Al₄Bi₄Ba₃ (space group Immm) was studied in ML-DFT (r2SCAN), where its modulus of elasticity in shear equals 17.3 GPa.
Within ML-DFT (r2SCAN), NbPO5 (space group P41212) is found to have a modulus of elasticity in shear of 60 GPa.